Mg3Be2Ge20Te15O10 (R-3m) | ML-r2SCAN with spin–orbit coupling | magnitude of the conduction-band spin splitting 0 meV
Ba4O12V3 (#166) | ML-DFT (r2SCAN) | logarithmic derivative of the magnetic moment with respect to volume 0.1